Estimated by a model fitted to DFT

Tl(10$\bar{1}$0) (P6$_3$/mmc)/YPd$_3$(100) (Pm$\bar{3}$m) junction
functional: surrogate r2SCAN+rVV10
work of separation (WoS): 2.38 J/m^2

Fe(100) (Im$\bar{3}$m)/PtGeSe(010) (Pca2$_1$) junction
functional: surrogate r2SCAN+rVV10
remark: this method failed a lab check: work of separation
work of separation (WoS): 1.93 J/m^2

Mo$_2$N(001) (I4$_1$/amd)/SrTiN$_2$(001) (P4/nmm) junction
functional: surrogate r2SCAN+rVV10
remark: this method failed a lab check: work of separation
work of separation (WoS): 1.23 J/m^2

Ni$_3$Se$_2$(10$\bar{1}$1) (R32)/OsP$_2$(101) (Pnnm) junction
functional: surrogate r2SCAN+rVV10
remark: this method failed a lab check: work of separation
work of separation (WoS): 2.16 J/m^2

R-3 Mo3Te4(01-12) on Fd-3m Y2Ti2O7(110)
functional: surrogate r2SCAN+rVV10
remark: this method failed a lab check: work of separation
work of separation (WoS): 0.63 J/m^2

Cu$_3$VS$_4$(100) (P$\bar{4}$3m)/KPrO$_2$(10$\bar{1}$4) (R$\bar{3}$m) junction
functional: surrogate r2SCAN+rVV10
work of separation (WoS): 1.08 J/m^2

P-3m1 Ge2Sb2Te5(0001) on P-3m1 MgO2H2(0001)
functional: surrogate r2SCAN+rVV10
work of separation (WoS): 0.22 J/m^2

Mo$_5$Ge$_3$(110) (I4/mcm)/K$_2$SnCl$_6$(110) (Fm$\bar{3}$m) junction
functional: surrogate r2SCAN+rVV10
remark: this method failed a lab check: work of separation
work of separation (WoS): 1.45 J/m^2

Cu(100) (Fm$\bar{3}$m)/GdAlO$_3$(001) (Pnma) junction
functional: surrogate r2SCAN+rVV10
remark: this method failed a lab check: work of separation
work of separation (WoS): 1.22 J/m^2

film of Ba(110) on SiO$_2$(110) (rutile type)
functional: surrogate r2SCAN+rVV10
remark: this method failed a lab check: a work of adhesion's change between two substrates
interfacial cleavage energy: 1.19 J/m^2

OsAs$_2$(101) (Pnnm)/TcP$_3$(100) (Pnma) junction
functional: surrogate r2SCAN+rVV10
work of separation (WoS): 2.3 J/m^2

Ni$_3$P(101) (I$\bar{4}$)/CuAu(101) (P4/mmm) junction
functional: surrogate r2SCAN+rVV10
work of separation (WoS): 2.72 J/m^2

Fm-3m PbS(100) on Cmcm Sr3Sn2O7(100)
functional: surrogate r2SCAN+rVV10
work of separation (WoS): 1.15 J/m^2

CuAlS$_2$(110) (I$\bar{4}$2d)/CdSe(100) (F$\bar{4}$3m) junction
functional: surrogate r2SCAN+rVV10
work of separation (WoS): 0.67 J/m^2

RuAl(100) (Pm$\bar{3}$m)/AuSn$_4$(010) (Ccce) junction
functional: surrogate r2SCAN+rVV10
work of separation (WoS): 4.06 J/m^2

Ag(100) (Fm$\bar{3}$m)/MnBi(10$\bar{1}$0) (P6$_3$/mmc) junction
functional: surrogate r2SCAN+rVV10
work of separation (WoS): 1.29 J/m^2

Li(110) (Im$\bar{3}$m)/LaRh$_2$(110) (Fd$\bar{3}$m) junction
functional: surrogate r2SCAN+rVV10
work of separation (WoS): 1.98 J/m^2

FePt(001) (P4/mmm)/GaAs(111)B (F$\bar{4}$3m) junction
functional: surrogate r2SCAN+rVV10
remark: this method failed a lab check: work of separation
work of separation (WoS): 3.03 J/m^2

VB$_2$(10$\bar{1}$1) (P6/mmm)/CaHBr(001) (P4/nmm) junction
functional: surrogate r2SCAN+rVV10
remark: this method failed a lab check: work of separation
work of separation (WoS): 0.3 J/m^2

TmAu(110) (Pm$\bar{3}$m)/La$_2$O$_3$(0001) (P$\bar{3}$m1) junction
functional: surrogate r2SCAN+rVV10
remark: this method failed a lab check: work of separation
work of separation (WoS): 1.56 J/m^2

YCu$_5$(10$\bar{1}$0) (P6/mmm)/Ru$_5$Si$_3$(010) (Pbam) junction
functional: surrogate r2SCAN+rVV10
work of separation (WoS): 3.79 J/m^2

SrZnO$_2$(100) (Pnma)/CdTe(110) (F$\bar{4}$3m) junction
functional: surrogate r2SCAN+rVV10
work of separation (WoS): 0.49 J/m^2

HfW$_2$(111) (Fd$\bar{3}$m)/Si(100) (Fd$\bar{3}$m) junction
functional: surrogate r2SCAN+rVV10
remark: this method failed a lab check: work of separation
work of separation (WoS): 4.3 J/m^2

PdAs$_2$(100) (Pa$\bar{3}$)/RuAl(100) (Pm$\bar{3}$m) junction
functional: surrogate r2SCAN+rVV10
work of separation (WoS): 4.26 J/m^2

BaNbO$_3$(110) (Pm$\bar{3}$m)/LaMg(110) (Pm$\bar{3}$m) junction
functional: surrogate r2SCAN+rVV10
work of separation (WoS): 2.36 J/m^2

Cu$_2$CdSiTe$_4$(001) (I$\bar{4}$2m)/SnF$_3$(100) (Fm$\bar{3}$m) junction
functional: surrogate r2SCAN+rVV10
work of separation (WoS): 0.41 J/m^2

Be(0001) (P6$_3$/mmc)/TaRu(111) (P4/mmm) junction
functional: surrogate r2SCAN+rVV10
work of separation (WoS): 5 J/m^2

MgF$_2$(100) (P4$_2$/mnm)/HgCdO$_2$(11$\bar{1}$) (C2/m) junction
functional: surrogate r2SCAN+rVV10
work of separation (WoS): 0.56 J/m^2

Ru(10$\bar{1}$1) (P6$_3$/mmc)/BiVO$_4$(010) (C2/c) junction
functional: surrogate r2SCAN+rVV10
remark: this method failed a lab check: work of separation
work of separation (WoS): 1.61 J/m^2

P6422 TaSi2(0001) on F-43m CuI(111)B
functional: surrogate r2SCAN+rVV10
remark: this method failed a lab check: work of separation
work of separation (WoS): 1.42 J/m^2

Ni$_3$Si(100) (Pm$\bar{3}$m)/IrF$_3$(10$\bar{1}$1) (R$\bar{3}$c) junction
functional: surrogate r2SCAN+rVV10
remark: this method failed a lab check: work of separation
work of separation (WoS): 2.68 J/m^2

NaScO$_2$(0001) (R$\bar{3}$m)/KCl(100) (Fm$\bar{3}$m) junction
functional: surrogate r2SCAN+rVV10
work of separation (WoS): 0.47 J/m^2